Surrogate-model predictions

Q: What does estimated r²SCAN+rVV10 give for the orthorhombic SrSn(010)/bcc Mo(110) interface?
A: The work of separation is 1.81 J/m².

Task: estimate the estimated r²SCAN+rVV10 result for the hexagonal Ti(0001)/tetragonal Cu2HgGeS4(103) interface (remark: this method failed a lab check: work of separation).
Answer: work of separation 3.79 J/m²

Task: estimate the estimated r²SCAN+rVV10 result for the C15 YNi2(111)/hexagonal Zr5Al3C(0001) interface.
Answer: work of separation 4.27 J/m²

Q: What does estimated r²SCAN+rVV10 give for the tetragonal TiAl3(001)/cubic Nb3Sn(100) interface?
A: The work of separation is 3.61 J/m².

Q: What does estimated r²SCAN+rVV10 give for the tetragonal InBi(001)/SiO2(001) [P4_12_12] interface (remark: this method failed a lab check: work of separation)?
A: The work of separation is 0.86 J/m².

Q: What does estimated r²SCAN+rVV10 give for the orthorhombic IrGe(001)/tetragonal MoO2(100) interface?
A: The work of separation is 1.05 J/m².

Q: What does estimated r²SCAN+rVV10 give for the tetragonal PdHg(111)/hexagonal VP(10-10) interface?
A: The work of separation is 2.11 J/m².

Q: What does estimated r²SCAN+rVV10 give for the hexagonal Co(10-10)/tetragonal SnO2(101) interface (remark: this method failed a lab check: work of separation)?
A: The work of separation is 1.98 J/m².

Task: estimate the estimated r²SCAN+rVV10 result for the defect chalcopyrite ZnIn2Te4(100)/half-Heusler DyNiSb(100) interface.
Answer: work of separation 1.3 J/m²

Task: estimate the estimated r²SCAN+rVV10 result for the tetragonal MnIr(101)/fcc Cu(110) interface.
Answer: work of separation 3.31 J/m²

Task: estimate the estimated r²SCAN+rVV10 result for the cubic InP(111)A/orthorhombic Ag2BaSnSe4(010) interface.
Answer: work of separation 1.02 J/m²

Task: estimate the estimated r²SCAN+rVV10 result for Pt(111) on an OsO2(101) substrate (remark: this method has passed no lab check, and failed one on pairs that react).
Answer: work of separation 2.15 J/m²

Q: What does estimated r²SCAN+rVV10 give for Pt(001) on a ZrC(110) substrate (remark: this method has passed no lab check, and failed one on pairs that react)?
A: The work of separation is 4.92 J/m².

Q: What does estimated r²SCAN+rVV10 give for the orthorhombic GdAlO3(100)/trigonal SiO2(10-10) interface?
A: The work of separation is 3.17 J/m².

Task: estimate the estimated r²SCAN+rVV10 result for the rhombohedral SrSn2As2(0001)/cubic InP(111)A interface (remark: this method failed a lab check: work of separation).
Answer: work of separation 0.87 J/m²

Q: What does estimated r²SCAN+rVV10 give for Fm-3m Rb2PbCl6(111) on Immm Rb2PtS2(011)?
A: The work of separation is 0.59 J/m².

Task: estimate the estimated r²SCAN+rVV10 result for the rhombohedral BaTiO3(11-20)/tetragonal InGaAs2(100) [zincblende (110)] interface.
Answer: work of separation 1.09 J/m²

Q: What does estimated r²SCAN+rVV10 give for Fm-3m RbF(100) on I4/mmm Ba2HfS4(001)?
A: The work of separation is 0.37 J/m².

Task: estimate the estimated r²SCAN+rVV10 result for the cubic YB6(110)/trigonal Ag2F(10-10) interface.
Answer: work of separation 2.86 J/m²

Q: What does estimated r²SCAN+rVV10 give for the B2 YAg(100)/tetragonal TiH2(101) interface?
A: The work of separation is 2.05 J/m².

Task: estimate the estimated r²SCAN+rVV10 result for the fcc Pd(110)/hexagonal Zr5Ge3(10-10) interface.
Answer: work of separation 4.86 J/m²

Task: estimate the estimated r²SCAN+rVV10 result for the monoclinic MoO2(010)/tetragonal Sn(100) interface.
Answer: work of separation 0.65 J/m²

Q: What does estimated r²SCAN+rVV10 give for the orthorhombic LiC(101)/orthorhombic Cu2CdGeS4(110) interface?
A: The work of separation is 0.49 J/m².

Q: What does estimated r²SCAN+rVV10 give for the C40 TaGe2(10-11)/hexagonal Ru(0001) interface?
A: The work of separation is 3.83 J/m².

Q: What does estimated r²SCAN+rVV10 give for the orthorhombic CaTi2O4(001)/orthorhombic PbO(100) interface (remark: this method failed a lab check: work of separation)?
A: The work of separation is 0.63 J/m².

Q: What does estimated r²SCAN+rVV10 give for the tetragonal Hf3Te2(001)/monoclinic TiO(201) interface?
A: The work of separation is 0.75 J/m².

Q: What does estimated r²SCAN+rVV10 give for P6222 NbGe2(10-10) on I4/m Nb5Se4(110)?
A: The work of separation is 1.66 J/m².

Q: What does estimated r²SCAN+rVV10 give for P63/mmc Cd(0001) on P6/mmm LaZn5(10-10)?
A: The work of separation is 1.81 J/m².

Task: estimate the estimated r²SCAN+rVV10 result for the bcc Na(100)/AlB2-type ThNi2(0001) interface.
Answer: work of separation 1.57 J/m²

Q: What does estimated r²SCAN+rVV10 give for the orthorhombic PtGe(001)/CsCl-type NdZn(110) interface?
A: The work of separation is 2.53 J/m².

Q: What does estimated r²SCAN+rVV10 give for the NaTl-type LiGa(110)/cubic CaSe(100) interface (remark: this method failed a lab check: work of separation)?
A: The work of separation is 0.55 J/m².

Q: What does estimated r²SCAN+rVV10 give for Hf(0001) on Ta2Si(101) (CuAl2 structure) (remark: this method has passed no lab check, and failed one on pairs that react)?
A: The work of separation is 4.18 J/m².